Surrogate-model predictions

compound  functional  remark  interfacial work of separation [J m⁻²]
P-6m2 tungsten mononitride (10-10) with a Fm-3m indium monotelluride (110) overlayer  ML-estimated r2SCAN+rVV10  -  0.63
gallium(010) coating on tantalum disilicide (10−11) (C40 structure)  ML-estimated r2SCAN+rVV10  this method has passed no lab check, and failed one on pairs that react  2.35
Fm-3m nickel(111) with a P6/mmm SrAg5(10-10) overlayer  ML-estimated r2SCAN+rVV10  -  2.39
F-43m aluminum arsenide (110) with a Fm-3m iridium(100) overlayer  ML-estimated r2SCAN+rVV10  this method failed a lab check: work of separation  4
I4/mcm ditantalum silicide (101) with a P-6m2 tungsten mononitride (0001) overlayer  ML-estimated r2SCAN+rVV10  -  6.15
C2/m zinc pyrovanadate (110) with a Fm-3m sodium oxide (111) overlayer  ML-estimated r2SCAN+rVV10  -  0.65
Pm-3m lanthanum tristannide (111) with a Pm-3m TbZn(100) overlayer  ML-estimated r2SCAN+rVV10  -  1.98
Pm-3m barium stannate (100) with a Pm-3m ZrIr3(110) overlayer  ML-estimated r2SCAN+rVV10  this method failed a lab check: work of separation  2.61
P4/mmm TaRu(101) on Fm-3m Pb(100)  ML-estimated r2SCAN+rVV10  -  2.21
P63/mmc Ti3SiC2(0001) on Fm-3m Ar(111)  ML-estimated r2SCAN+rVV10  this method failed a lab check: work of separation  0.22
I4/m digallium pentatelluride (101) with a Fd-3m silicon(110) overlayer  ML-estimated r2SCAN+rVV10  -  1.46
Pt3Sn(111) coating on lithium tantalate (10−10) (lithium niobate structure)  ML-estimated r2SCAN+rVV10  this method failed a lab check: a work of adhesion's change between two substrates  1
P-3m1 titanium disulfide (0001) with a Fm-3m yttrium phosphide (100) overlayer  ML-estimated r2SCAN+rVV10  this method failed a lab check: work of separation  0.7
P-6m2 MoP(10-11) on Pnma ThSe2(101)  ML-estimated r2SCAN+rVV10  this method failed a lab check: work of separation  1.61
Cmcm CaPtO3(010) with a Pbcn dimolybdenum carbide (101) overlayer  ML-estimated r2SCAN+rVV10  this method failed a lab check: work of separation  4.31
I4/mcm thallium indium ditelluride (110) with a Fm-3m holmium monotelluride (100) overlayer  ML-estimated r2SCAN+rVV10  this method failed a lab check: work of separation  0.71
Pm-3m Pd3Sn(111) with a Pm-3m trinickel silicide (111) overlayer  ML-estimated r2SCAN+rVV10  -  3.26
indium(101) coating on yttrium orthovanadate (100) (zircon structure)  ML-estimated r2SCAN+rVV10  this method failed a lab check: a work of adhesion's change between two substrates  0.48
P63/mmc tungsten diselenide (0001) with a Fm-3m SnF3(110) overlayer  ML-estimated r2SCAN+rVV10  -  0.17
I4mm BST50(110) [perovskite (100)] with a F-43m zinc sulfide (110) overlayer  ML-estimated r2SCAN+rVV10  -  0.58
I4/mmm strontium orthotitanate (001) with a Fd-3m NdPt2(100) overlayer  ML-estimated r2SCAN+rVV10  this method failed a lab check: work of separation  1.65
nickel(111) coating on lithium oxide (111) (antifluorite structure)  ML-estimated r2SCAN+rVV10  this method failed a lab check: a work of adhesion's change between two substrates  0.73
P21/c strontium pyroborate (001) with a P31c silicon nitride (10-10) overlayer  ML-estimated r2SCAN+rVV10  -  2.35
Pbam Ru5Si3(010) with a Pm-3m NbRh3(100) overlayer  ML-estimated r2SCAN+rVV10  -  4.86